Predictions of a model fitted to DFT for real and hypothetical materials:

ZnMg16Ba2 (space group R3m)
functional: ML-r2SCAN meta-GGA
ε_2^inter(1.5 eV): 31.8

RhLiO2 (space group R-3m)
functional: ML-r2SCAN meta-GGA
wavenumber of the highest-lying longitudinal polar phonon: 648 cm^-1